ML-HSE06 + SOC gives Al0.5625Ga0.4375P/AlAs0.0625P0.9375 on GaAs0.9375Sb0.0625(001) (remark: this method failed a lab check) a barrier height for holes going from Al₀.₅₆₂₅Ga₀.₄₃₇₅P to AlAs₀.₀₆₂₅P₀.₉₃₇₅ of 0.23 eV.
ML-HSE06 + SOC predicts that the interface of In₀.₈₇₅Ga₀.₁₂₅As with In₀.₅₆₂₅Ga₀.₄₃₇₅As₀.₆₂₅Sb₀.₃₇₅, (001) orientation, at the in-plane lattice constant of GaSb (remark: this method failed a lab check) has a barrier height for holes going from In₀.₈₇₅Ga₀.₁₂₅As to In₀.₅₆₂₅Ga₀.₄₃₇₅As₀.₆₂₅Sb₀.₃₇₅ of -0.27 eV.
ML-HSE06 + SOC predicts that the interface of GaP₀.₃₇₅Sb₀.₆₂₅ with InP, (110) orientation, at the in-plane lattice constant of GaAs (remark: this method failed a lab check) has a barrier height for holes going from GaP₀.₃₇₅Sb₀.₆₂₅ to InP of 0.86 eV.
ML-HSE06 + SOC predicts that the interface of In₀.₀₆₂₅Al₀.₉₃₇₅Sb with AlAs₀.₃₁₂₅Sb₀.₆₈₇₅, (001) orientation, at the in-plane lattice constant of InP (remark: this method failed a lab check) has a barrier height for holes going from In₀.₀₆₂₅Al₀.₉₃₇₅Sb to AlAs₀.₃₁₂₅Sb₀.₆₈₇₅ of 0.33 eV.